formula; method; remark; density (d) [g cm⁻³]
Fe0.48Nb0.36Zr0.16 amorphous alloy; ML-r²SCAN; a learned potential made the glass; 7.83
amorphous Ta88Si6Zr6 oxide; ML-r2SCAN+rVV10; a learned potential made the glass; 7.07
amorphous germanium magnesium boron oxynitride (Mg/(Ge+Mg+B) = 0.28, B/(Ge+Mg+B) = 0.09, N/(N+O) = 0.93); ML-r2SCAN+rVV10; a learned potential made the glass; 4.25
a-Sb0.6Se0.22Ge0.18; ML-r2SCAN+rVV10; a learned potential made the glass; 5.72
amorphous Ge30As30Zr7Sb33; ML-r2SCAN+rVV10; a learned potential made the glass; 5.64
amorphous silicon tellurium hafnium oxynitride (Te/(Si+Te+Hf) = 0.14, Hf/(Si+Te+Hf) = 0.11, N/(N+O) = 0.33); ML-r2SCAN+rVV10; a learned potential made the glass; 3.85
amorphous Ge47Hf40B13 oxide; ML-r2SCAN+rVV10; a learned potential made the glass; 5.89
a-Nb0.63Sr0.34Ge0.03O1.97; ML-r2SCAN+rVV10; a learned potential made the glass; 4.54